These calculated values have been blurred a little, so none is exact

Calculations on the Ga-on-As substitution immediately neighbouring the Mg-on-Ga substitution in zinc-blende GaAs [F-43m] with approximate HSE06 yield a ε(+3/0) above the valence band maximum of -0.73 eV.